# Values estimated by a neural network for real and hypothetical materials (not first-principles results)

P-3c1 Mg4Nb2O9(0001) on I4/m Zr5Te4(100) / ML-r²SCAN+rVV10 (remark: this method failed a lab check) / work of separation: 0.8 J m⁻²
CaY2Th4Se12 (space group No. 162), Th_Se defect / ML-DD-RSH-CAM (remark: further charges may be stable) / transition level ε(0/-) measured from the VBM: 2.9 eV
Ge (111)–Ni interface / ML-r²SCAN with HSE06 band edges (remark: this method failed a lab check) / n-type barrier height: 0.6 eV
Ag4MgBeSi2Se8 (space group No. 81) / ML-r2SCAN / bulk elastic modulus: 57 GPa
AlGaN2 (000-1)–Ho interface / ML-r²SCAN with HSE06 band edges (remark: this method failed a lab check; 4f levels left out) / n-type barrier height: 1.5 eV
indium tantalate (space group No. 13), temperature: 300 / ML-r2SCAN / Tr(κL)/3 of the isotopically pure material at 300 K (BTE, r2SCAN functional): 13 W m⁻¹ K⁻¹
C7H6N4Mg (space group C2/c) / ML-r²SCAN+rVV10 / conduction-band effective mass: 4 m_e
Ta4W(301) (space group No. 87) / ML-r2SCAN / E_vac − EF: 4.6 eV